Task: estimate the ML-r²SCAN, quasi-harmonic to first order result for YHf2Mg6Sc9 (space group P1).
Answer: r²SCAN orientation-averaged coefficient of linear thermal expansion at 300 K 12 ×10⁻⁶ K⁻¹

Task: estimate the ML-r²SCAN+U result for the (001) surface of MnSiO3 (space group P4/mmm) (from the bulk band edges).
Answer: ionization potential (IP) 4.9 eV

Task: estimate the ML-r2SCAN meta-GGA result for the AgPt/a-HfO2 interface, with 7 interfacial O atoms per nm² (remark: a learned potential made the glass; this method failed a lab check).
Answer: Φm,eff 6.2 eV

Task: estimate the ML-r²SCAN+rVV10 with HSE06 band edges result for the fcc Pd(111)/rhombohedral NiCl2(0001) contact (remark: this method failed a lab check).
Answer: n-type SBH 1.3 eV

Task: estimate the ML-r²SCAN+rVV10 result for amorphous 48Ta2O5·28Al2O3·24Nb2O5 (remark: a learned potential made the glass).
Answer: material density 5.8 g/cm^3

Task: estimate the ML-r²SCAN+rVV10 result for C10H24ClSnN2O2 (space group P-1).
Answer: hole effective mass 11 m0

Q: What does ML-HSE06 hybrid DFT give for an aluminum substitutional on magnesium in CuMgVO4 (space group Cmcm) (remark: further charges may be stable)?
A: The (+1/0) defect level above the top of the valence band is 1.6 eV.

Q: What does ML-r²SCAN+rVV10 with HSE06 band edges give for the cubic LaNi2(110)/orthorhombic BaMgF4(010) contact (remark: this method failed a lab check)?
A: The n-type SBH is 1.7 eV.

Task: estimate the ML-r²SCAN+U result for Sn2MoF8 (space group I-4).
Answer: formation energy -2.6 eV atom⁻¹

Task: estimate the ML-r²SCAN+rVV10 result for Fddd TiSi2(111) on I-42d CuGaTe2(110) (remark: this method failed a lab check).
Answer: W_sep 0.9 J/m²

Q: What does ML-r2SCAN meta-GGA give for a neutral C vacancy in C28H40N2 (space group P-1) (C-rich)?
A: The defect formation energy is 0.1 eV.

Task: estimate the ML-HSE06 + spin-orbit coupling result for the Ge/Si0.1875Ge0.75Sn0.0625 heterojunction on a (001) GaAs substrate (remark: this method failed a lab check).
Answer: barrier height for holes going from the first layer to the second layer 0.0 eV

Task: estimate the ML-HSE06 hybrid DFT result for C8H12BrNO3 (space group P1).
Answer: estimated energy gap 4.8 eV

Task: estimate the ML-r2SCAN meta-GGA result for the (100) ScMo2Ga4 surface (space group Pnnm).
Answer: WF 4.3 eV

Task: estimate the ML-r2SCAN meta-GGA result for K2PdV2O7 (space group P-1).
Answer: CBM effective mass 8 m0

Task: estimate the ML-r²SCAN and HSE06 result for Lu2ZrTe2Pt2Au2O17 (space group P-1).
Answer: electronic contribution to the dielectric constant 4.8

Task: estimate the ML-r2SCAN meta-GGA result for Sc4GaCuGe3Pt3 (space group P3).
Answer: formation energy -1.0 eV atom⁻¹

Task: estimate the ML-r²SCAN and HSE06 result for KDyW2O8 (space group C2/c).
Answer: electronic contribution to the dielectric constant 3.9

Q: What does ML-r2SCAN meta-GGA give for Cu6TaVS8 (space group P-4m2)?
A: The CBM effective mass is 2.2 m0.

Task: estimate the ML-r²SCAN+rVV10 result for KAg3TeS (space group P-42_1c).
Answer: bulk modulus 40 GPa

Task: estimate the ML-r2SCAN meta-GGA result for the (10-14) AgZr4Se8 surface (space group R-3m).
Answer: WF 4.8 eV

Q: What does ML-r2SCAN meta-GGA give for HfSnO4 (space group Cmmm)?
A: The directionally averaged lattice thermal conductivity κl at 300 K for a monoisotopic composition (Peierls–Boltzmann equation, r2SCAN) is 35 W/m-K.

Q: What does ML-DFT (PBEsol) give for NiPd6ZnTe (space group I4/mmm)?
A: The estimated energy gap is 0.0 eV.

Q: What does ML-r²SCAN with HSE06 band edges give for an aluminum vacancy in BaSr2AlO4F (space group I4/mcm) (in the growth limit that most favours this defect) (remark: further charges may be stable)?
A: The defect formation energy E^f for a mid-gap Fermi level is 0.4 eV.